# Values estimated by a neural network for known or invented materials

Q: What does ML-r2SCAN+rVV10 give for Pm-3m NdZn(111) on P3121 AlAsO4(10-12), fit 2 (remark: this method failed a lab check)?
A: The work per unit area to separate the interface into two free surfaces is 3.69 J/m².

Q: What does ML-r2SCAN+rVV10 give for P-6m2 ZrTe(10-10) on Fd-3m HfMo2(111) (remark: this method failed a lab check)?
A: The work per unit area to separate the interface into two free surfaces is 2.41 J/m².